Approximate values: calculated results with some random noise added.

For the V_Si–B_C pair in 4H-silicon carbide (remark: B_C–v_Si(0) can rearrange into a lower defect; B_C–v_Si can rearrange into a lower defect), we find the approximate HSE06 metastable (+/0) thermodynamic transition level below the conduction band edge to be 3.19 eV.
The table lists the approximate PBE0 (0/-) thermodynamic transition level above the valence band edge for the Al_B–Al_B pair in h-boron nitride (#194) (remark: Al_B–Al_B(0) has rearranged away from the named sites; Al_B–Al_B(-1) has rearranged away from the named sites) as about 4.87 eV.
According to approximate r2SCAN, the intergranular segregation free energy for Ru solute in W at 700 K equals -1.47 eV.
We consider Zr on Si's site next to interstitial Li in α-quartz SiO2 (P3221), for which the approximate HSE06 pairing energy for neutral defects (positive if bound) is about 1.25 eV.
The entry for the Ge/Si(111) heterojunction records the approximate r2SCAN CBO (Ge − Si) as about 0.2 eV.
In this work, the pairing energy for n-type limit, E_F = E_c (positive if bound) for N on Si's site next to a vacancy of Si in diamond cubic Si (Fd-3m) (remark: the host may rearrange around v_Si(-2)) at the approximate HSE06 level is 1.80 eV.
The value we adopt for the approximate HSE06 + spin-orbit coupling VBO (first layer − the second layer) of Zn0.25Mg0.75S/Zn0.9375Cd0.0625S0.4375Se0.5625 on Zn0.25Mg0.75S(001) is about -1.3 eV.
Density functional theory with approximate r2SCAN puts the (+/0) thermodynamic transition level above the valence band edge for the Te_Si–Ga_Si pair in silicon-I at 0.94 eV.
Note on B on Ge's site next to N on Ge's site in diamond-cubic Ge (Fd-3m): lowest energy found relative to the nearest-neighbour configuration for defects 4.71 Å apart in charge state 0 with approximate r2SCAN is about -0.15 eV.
